Properties predicted by machine learning for known or invented materials:

Zr5Mn6B6Ir9 in Fmmm, (111)-oriented surface; an ML model of the study of adsorption in HSE06+D4 (starting from r²SCAN's structures); CO adsorption energy (HSE06+D4): -2.6 eV
V3Si2C in P4_132, (110)-oriented surface; ML-r2SCAN; r2SCAN-calculated fluorine adsorption energy ΔE_F: -1.7 eV